{"compound": "AlTa3N6", "space_group": "Ibca", "method": "ML-r2SCAN", "hole effective mass [m₀]": 0.82}
{"compound": "P14H18O12Se2Zn", "space_group": "P-1", "method": "ML-r2SCAN+rVV10", "hole effective mass [m₀]": 4.3}
{"compound": "AcCrPO6", "space_group": "P-31c", "method": "ML-r2SCAN+U", "hole effective mass [m₀]": 3.8}
{"compound": "Li2CaZrF8", "space_group": "Cc", "method": "ML-r2SCAN", "hole effective mass [m₀]": 17.9}
{"compound": "CsCaInS3", "space_group": "C2/c", "method": "ML-r2SCAN", "hole effective mass [m₀]": 1.76}
{"compound": "Hg4As2O7", "space_group": "Pnma", "method": "ML-r2SCAN", "hole effective mass [m₀]": 1.12}
{"compound": "(H3O)C2O2Si3·5H2O", "space_group": "P-1", "method": "ML-r2SCAN+rVV10", "hole effective mass [m₀]": 16.0}
{"compound": "RbRhCdCl6", "space_group": "C2/m", "method": "ML-r2SCAN+rVV10", "hole effective mass [m₀]": 6.5}
{"compound": "LiTlPuCl6", "space_group": "P-31c", "method": "ML-r2SCAN+rVV10", "hole effective mass [m₀]": 1.74}
{"compound": "InW4Te8", "space_group": "Imm2", "method": "ML-r2SCAN", "hole effective mass [m₀]": 2.77}
{"compound": "Ba4CaSn5O15", "space_group": "R-3m", "method": "ML-r2SCAN", "hole effective mass [m₀]": 2.28}
{"compound": "FrRbVSe3", "space_group": "C2/m", "method": "ML-r2SCAN+rVV10", "hole effective mass [m₀]": 6.2}
{"compound": "Sc7Bi8RhO24", "space_group": "R3m", "method": "ML-r2SCAN", "hole effective mass [m₀]": 7.4}
{"compound": "MgSO4·11H2O", "space_group": "P-1", "method": "ML-r2SCAN+rVV10", "hole effective mass [m₀]": 25.3}
{"compound": "Cs6BrCl5", "space_group": "C2/m", "method": "ML-r2SCAN", "hole effective mass [m₀]": 6.6}
{"compound": "NaCaLaCl6", "space_group": "P-31c", "method": "ML-r2SCAN+rVV10", "hole effective mass [m₀]": 4.3}
{"compound": "CuNi2(AsS4)2", "space_group": "P-1", "method": "ML-r2SCAN+U", "hole effective mass [m₀]": 3.4}
{"compound": "CdPtF4", "space_group": "C222_1", "method": "ML-r2SCAN+U+rVV10", "hole effective mass [m₀]": 4.4}
{"compound": "Pb2ZrSiO6", "space_group": "I4mm", "method": "ML-r2SCAN", "hole effective mass [m₀]": 0.74}
{"compound": "C4H8ClN3O", "space_group": "P21/c", "method": "ML-r2SCAN", "hole effective mass [m₀]": 7.4}
{"compound": "KCrP2Se7", "space_group": "C2", "method": "ML-r2SCAN, averaged at 300 K, over all directions", "average effective mass of holes [m₀]": 2.96}
{"compound": "C4Li5N2O3P", "space_group": "P2_1/c", "method": "ML-r2SCAN+rVV10", "hole effective mass [m₀]": 4.7}
{"compound": "Cs2K2HgSb2", "space_group": "R-3m", "method": "ML-r2SCAN+rVV10", "hole effective mass [m₀]": 1.62}
{"compound": "HgS12N6H8Cl2", "space_group": "C2", "method": "ML-r2SCAN+rVV10", "hole effective mass [m₀]": 5.8}
{"compound": "KBaVO4", "space_group": "Pnma", "method": "ML-r2SCAN+U", "hole effective mass [m₀]": 4.6}
{"compound": "C26H30Co2N16O6", "space_group": "P-1", "method": "ML-r2SCAN+rVV10", "hole effective mass [m₀]": 10.2}
{"compound": "C30H24N6", "space_group": "P-1", "method": "an ML model of a calculation of effective masses (r2SCAN on HSE06's structure, without spin-orbit coupling)", "average effective mass of holes [m₀]": 4.6}
{"compound": "K2NaMnF6", "space_group": "I4/mmm", "method": "ML-r2SCAN+U", "hole effective mass [m₀]": 6.8}
{"compound": "H13C12N9O7", "space_group": "P2_1/c", "method": "ML-r2SCAN+rVV10", "hole effective mass [m₀]": 9.3}
{"compound": "CaY2Se4", "space_group": "C2/m", "method": "ML-r2SCAN+rVV10", "hole effective mass [m₀]": 0.79}
{"compound": "Cu3PdPb3O8", "space_group": "I4/mmm", "method": "ML-HSE06 + SOC", "hole effective mass [m₀]": 0.90}
{"compound": "CaAg3Ta11O30", "space_group": "R3", "method": "ML-r2SCAN", "hole effective mass [m₀]": 9.2}